Machine-learning estimates, not calculations

{"compound": "SiC", "space_group": "P63mc", "system": "+1 state of the Nb_C–V_C complex, 4H", "method": "ML-HSE06", "energy barrier for diffusion (excluding formation) [eV]": 5.67}
{"compound": "ZrO2", "system": "interstitial Mn atom carrying total charge +1, tetragonal", "method": "estimated r2SCAN", "hopping barrier for long-range diffusion [eV]": 2.07}